Machine-learning estimates, not calculations

- orthorhombic YSi(001)/orthorhombic PtSi(101) interface: ML-predicted r2SCAN+rVV10 work of separation W_sep 2.4 J m-2
- trigonal Ta2N(0001)/cubic LiBr(100) interface: ML-predicted r2SCAN+rVV10 (remark: this method failed a lab check: work of separation) work of separation W_sep 0.7 J m-2
- trigonal AlAsO4(01-12)/tetragonal SnO2(110) interface: ML-predicted r2SCAN+rVV10 work of separation W_sep 1.5 J m-2
- tetragonal LaSF(001)/tetragonal Si3Ge(110) [diamond structure (100)] interface: ML-predicted r2SCAN+rVV10 work of separation W_sep 1 J m-2
- orthorhombic Ir3Si4(100)/cubic CaO(100) interface: ML-predicted r2SCAN+rVV10 (remark: this method failed a lab check: work of separation) work of separation W_sep 1.1 J m-2
- P63/mmc Hf(0001) on Pnma Na2S5(110): ML-predicted r2SCAN+rVV10 (remark: this method failed a lab check: work of separation) work of separation W_sep 3.9 J m-2
- hexagonal Y5Si3(10-10)/tetragonal In(110) interface: ML-predicted r2SCAN+rVV10 work of separation W_sep 2.1 J m-2
- orthorhombic V2B3(111)/hexagonal LaCu2(0001) interface: ML-predicted r2SCAN+rVV10 work of separation W_sep 3.1 J m-2
- cubic Co2MnGa(100)/cubic VFeSb(100) interface: ML-predicted r2SCAN+rVV10 (remark: this method failed a lab check: work of separation) work of separation W_sep 3.9 J m-2
- Cmcm SrSn(010) on P4/nmm TaMoN(001): ML-predicted r2SCAN+rVV10 work of separation W_sep 1 J m-2
- hexagonal Ti3Se4(10-10)/TiSi2(111) (Fddd) interface: ML-predicted r2SCAN+rVV10 work of separation W_sep 1.5 J m-2
- tetragonal Mn2Au(001)/orthorhombic InI(111) interface: ML-predicted r2SCAN+rVV10 (remark: this method failed a lab check: work of separation) work of separation W_sep 1.3 J m-2
- film of Pt(111) on MgCO3(10−14): ML-predicted r2SCAN+rVV10 (remark: this method failed a lab check: a work of adhesion's change between two substrates) work of separation W_sep 0.6 J m-2
- cubic ZnTe(110)/orthorhombic GdAlO3(001) interface: ML-predicted r2SCAN+rVV10 work of separation W_sep 0.6 J m-2
- tetragonal CuGaSe2(101)/cubic CuI(110) interface: ML-predicted r2SCAN+rVV10 work of separation W_sep 0.5 J m-2
- cubic ScNiSb(110)/cubic RbF(100) interface: ML-predicted r2SCAN+rVV10 work of separation W_sep 0.6 J m-2